compound, space group, case, functional, remark, result
Sr2Ca2InGaTe2, I-4, -, ML-r²SCAN, -, longitudinal sound speed 3.69 km/s
TcAl, I4₁/amd, -, ML-r²SCAN, -, interband ε2 (0.5 eV) 43.1
Sc₆Rh₅Cu, Cmmm, -, ML-r²SCAN, -, wavelength (dip in reflectance) 429 nm
TiCrSb₂, P3̄m1, -, ML-r2SCAN+rVV10, -, universal anisotropy index 0.98
La₂NiZn, Amm2, -, ML-r²SCAN, -, Poisson ratio 0.407
Zr₆Be₂ZnSe₁₂, I4̄m2, -, ML-r²SCAN, -, permittivity at 633 nm (ε1) 7.9
Mg₂Pt₃Rh₃, P4/mmm, -, ML-r²SCAN, -, permittivity at 633 nm (ε2) 22.3
KAgMoO₄, P31c, -, ML-r²SCAN, -, hole mass (in the ab plane) 5.7 m_e
SnCaO₂, Cmme, calculated at 300 K, ML-r²SCAN, -, median lifetime (heat carriers) 11.4 ps
Cu₂Ta₂O₇, C2/c, -, ML-r2SCAN+U, -, distance to the next valence band of its spin 0.003 eV
PrAuBa, P6̄2m, -, ML-r²SCAN, -, interband ε2 (1.5 eV) 20.6
Cs₂SnS₂, Cmc2₁, -, ML-r2SCAN+rVV10, -, cohesive energy 3.36 eV/atom
Rb₂CuAuBr₆, I4/mmm, -, ML-r2SCAN+rVV10, -, vibrational free energy (100 K) 3.1 meV/atom
Li2SnCu, I-4m2, -, ML-r²SCAN, -, resistivity times mean free path along worst axis 13.1 ×10⁻¹⁶ Ω m²
a-Te₅₃S₂₃Si₁₉As₅, -, -, ML-r2SCAN+rVV10, a learned potential made the glass, mean coordination 2.5
Zr4NbCo2Sn2Au3, P3m1, -, ML-r²SCAN, -, reflectance (650 nm) 52.2 %
SrMnIrO₆, P312, -, ML-r2SCAN+U, -, vibrational free energy (50 K) 69.5 meV/atom
BaZnCuAgRh, Pm, -, ML-r²SCAN, -, absorption of a small sphere in water (700 to 1350 nm) 6.14 μm²/μm³
Li₂In₂AuO₅, Pc, calculated at 300 K, ML-r²SCAN, -, median speed (heat carriers) 2.39 km/s
La₂GaP₃, P3̄m1, -, ML-r²SCAN, -, width of hyperbolic range 0.000 eV
La2Zn4AlGa3, P-4m2, -, ML-r²SCAN, -, states at the Fermi level 0.290 per eV per atom
DyAlSeCl₄, R3, -, ML-r2SCAN shifted to the HSE06 gap, -, refractive index at 589 nm (along c) 1.89
C₁₄H₃₂Nb₂O₈P₂, P1̄, -, ML-r2SCAN+rVV10 shifted to the HSE06 gap, -, onset of direct absorption at 10 per μm 4.52 eV
BaBiBS₄, C2/m, -, ML-r²SCAN, -, hydrostatic bulk modulus 28 GPa